Machine-learning estimates, not calculations

baddeleyite (ZrO₂), F at the O position paired with an interstitial Co atom
functional: ML-estimated HSE06 hybrid DFT
binding energy (positive if they attract) (F_O(+1) + Co_i(+2) → F_O–Co_i(+3)): -0.39 eV

4H-SiC in P6₃mc, #186, As at the C position paired with S at the C position
functional: surrogate HSE06 hybrid DFT
binding energy (positive if they attract) (As_C(+1) + S_C(+1) → As_C–S_C(+2)): -0.47 eV

anatase TiO₂, Be at the Ti position paired with In at the Ti position
functional: ML-estimated HSE06 hybrid DFT
remark: shallow levels aren't counted
transition level above valence band (+1/0): 0.81 eV

baddeleyite-type HfO₂, Zr at the Hf position paired with an interstitial Be atom
functional: estimated HSE06 hybrid DFT
binding energy (positive if they attract) (between neutral defects): 0.11 eV

SnO₂ in P4₂/mnm, #136, migration of the Fe interstitial, rutile, charge state +2
functional: ML-estimated r2SCAN meta-GGA
migration barrier: 0.6 eV

zinc-blende SiGe in F-43m, In on Ge's site next to interstitial H, an ordered alloy
functional: ML-HSE06 hybrid DFT
binding energy (positive if they attract) (between neutral defects): 1.52 eV

Si, substitutional La impurity paired with a substitutional Te impurity
functional: ML-predicted HSE06 hybrid DFT
binding energy (positive if they attract) (La_Si(0) + Te_Si(+2) → La_Si–Te_Si(+2)): 0.93 eV

beta-Si₃N₄ in P6₃/m, #176, C at the N position paired with C at the N position
functional: estimated HSE06 hybrid DFT
binding energy (positive if they attract) (C_N(-1) + C_N(0) → C_N–C_N(-1)): 0.3 eV

AlN, Be at the Al position paired with an interstitial Li atom
functional: ML-estimated HSE06 hybrid DFT
remark: shallow levels aren't counted
transition level below conduction band (+1/0): 5.31 eV

zinc-blende GaAs in F-43m, Ge on Ga's site next to Ti on Ga's site
functional: estimated HSE06 hybrid DFT
binding energy (positive if they attract) (between neutral defects): -0.01 eV

CdTe, migration of the Hf_Cd–V_Cd pair, charge state 0
functional: ML-predicted r2SCAN meta-GGA
migration barrier: 1.3 eV

diamond (C), substitutional Ga impurity paired with a substitutional Ti impurity
functional: ML-HSE06 hybrid DFT
binding energy (positive if they attract) (Ga_C(-1) + Ti_C(0) → Ga_C–Ti_C(-1)): -1.13 eV

Cu2O in Pn-3m, Fe on Cu's site next to Na on Cu's site
functional: surrogate HSE06 hybrid DFT
binding energy (positive if they attract) (Fe_Cu(0) + Na_Cu(0) → Fe_Cu–Na_Cu(0)): 0.15 eV

β-Ga2O3 in C2/m, Ag on Ga's site next to Cl on O's site
functional: ML-estimated HSE06 hybrid DFT
binding energy (positive if they attract) (Ag_Ga(0) + Cl_O(+1) → Ag_Ga–Cl_O(+1)): 0.67 eV

α-quartz SiO₂, Mg at the Si position paired with a vacancy on the Si sublattice
functional: ML-predicted HSE06 hybrid DFT
binding energy (positive if they attract) (Fermi level at the conduction band's bottom): -4.6 eV

theta-Al₂O₃ in C2/m, #12, Zr at the Al position paired with an interstitial N atom
functional: ML-estimated HSE06 hybrid DFT
binding energy (positive if they attract) (Fermi level at the valence band's top): -1.2 eV

HfZrO₄ in Pc, #7, C at the Hf position paired with Li at the Hf position, long-range-ordered alloy
functional: ML-estimated HSE06 hybrid DFT
remark: shallow levels aren't counted
transition level above valence band (0/-1): 1.23 eV

GaP, As at the P position paired with an interstitial Cl atom
functional: ML-HSE06 hybrid DFT
binding energy (positive if they attract) (Fermi level at the conduction band's bottom): 0.16 eV

tungstenite (WS₂) in P6₃/mmc, #194, N at the S position paired with Zr at the W position
functional: ML-predicted HSE06 hybrid DFT
binding energy (positive if they attract) (N_S(0) + Zr_W(-1) → N_S–Zr_W(-1)): 0.54 eV

GaN, Mn at the Ga position paired with Zn at the Ga position
functional: ML-HSE06 hybrid DFT
remark: shallow levels aren't counted
transition level above valence band (-1/-2): 2.28 eV

ZnO, O-on-Zn antisite paired with an interstitial H atom
functional: surrogate HSE06 hybrid DFT
remark: shallow levels aren't counted
transition level above valence band (+2/+1): 0.41 eV

hexagonal GeO₂, Zn at the Ge position paired with an interstitial F atom
functional: estimated HSE06 hybrid DFT
remark: shallow levels aren't counted
transition level above valence band (+1/0): 1.09 eV

zinc-blende ZnS in F-43m, Ag on Zn's site next to interstitial vanadium (V, which isn't a vacancy)
functional: ML-predicted HSE06 hybrid DFT
remark: shallow levels aren't counted
transition level above valence band (0/-1): 3.3 eV

LaAlO₃ in R3̄c, #167, migration of the Mo interstitial, rhombohedral, charge state +2
functional: ML-estimated HSE06 hybrid DFT
migration barrier: 2.34 eV

Ge, substitutional Te impurity paired with an interstitial Cr atom
functional: estimated HSE06 hybrid DFT
binding energy (positive if they attract) (Te_Ge(+2) + Cr_i(0) → Te_Ge–Cr_i(+2)): 0.35 eV

zinc-blende InP in F-43m, interstitial Li next to interstitial vanadium (V, which isn't a vacancy)
functional: surrogate HSE06 hybrid DFT
remark: shallow levels aren't counted
transition level below conduction band (+2/+1): 0.39 eV

cubic Y₂O₃, S at the O position paired with S at the O position
functional: surrogate HSE06 hybrid DFT
remark: shallow levels aren't counted
transition level below conduction band (+5/+4): 5.57 eV

bixbyite In₂O₃, S at the O position paired with an interstitial Ni atom
functional: estimated HSE06 hybrid DFT
remark: shallow levels aren't counted
transition level above valence band (+2/+1): 2.11 eV

cubic CaF₂, I at the F position paired with Se at the F position
functional: surrogate HSE06 hybrid DFT
remark: shallow levels aren't counted
transition level above valence band (+5/+3): 0.98 eV

MgO, P at the O position paired with a vacancy on the Mg sublattice
functional: surrogate HSE06 hybrid DFT
remark: shallow levels aren't counted
transition level above valence band (0/-1): 2.4 eV

zircon (ZrSiO₄), Cu at the Zr position paired with N at the O position
functional: ML-estimated HSE06 hybrid DFT
binding energy (positive if they attract) (Fermi level at the valence band's top): 2.75 eV

BeO in P6₃mc, #186, migration of the C_O–V_O pair, wurtzite, charge state 0
functional: surrogate r2SCAN meta-GGA
migration barrier: 3.03 eV